Surrogate-model predictions

| Formula | Method | Remark | Work of separation [J/m²] |
|---|---|---|---|
| tetragonal Pd4Se (100) on a cubic KZnF3 (110) substrate | surrogate r2SCAN+rVV10 | this method failed a lab check: work of separation | 0.63 |
| Im-3m Ta(110) on Immm Nb3B4(101) | surrogate r2SCAN+rVV10 | - | 6.42 |